{"formula": "Bi2NbO5", "sg": "P2_1/c", "xc": "ML-r2SCAN+rVV10", "density ρ [g/cc]": 8.35}